To the reader: each result here is what a machine-learned model estimates the named functional would give, not a calculation or measurement. Some random noise has been added.

[ML-estimated r2SCAN] The relaxed interfacial work of separation for the Al3Sc(111)/FeB-type TiSi(001) junction incorporating 9.9 N atoms per square nanometre (remark: not checked against measurements) is about 1.5 J/m².
According to ML-estimated r2SCAN, the work of separation (relaxed, with the impurity staying on whichever surface gives the lower energy) for the In(101)/ZrO2(101) (tetragonal zirconia structure) boundary decorated with 0.83 ML of H (remark: not checked against measurements) equals 0.1 J/m2.
With ML-estimated r2SCAN, the relaxed work of adhesion for the Cr(110)/TaC(110) (rock salt structure) junction incorporating 4.8 atoms/nm² of H (remark: not checked against measurements) is 4.5 J/m2.
The short answer is that the ML-estimated r2SCAN work of separation (relaxed, with the impurity staying on whichever surface gives the lower energy) for the Ir(111)/Ti-ended Ti5Si3(10-11) (Mn5Si3 structure) boundary decorated with Cr at a dose of 7.4e14 cm^-2 (remark: not checked against measurements) is 4.9 J/m2.
Going by ML-estimated r2SCAN+rVV10, the interfacial work of separation (both surfaces relaxed, impurity retained by the one that binds it more strongly) for Rh(111)/β-NaFeO2-type LiGaO2(010) with B impurities at 5.0e14 cm⁻² between film and substrate (remark: this method failed a lab check: a work of adhesion's change between two substrates) should be about 3.36 J/m2.
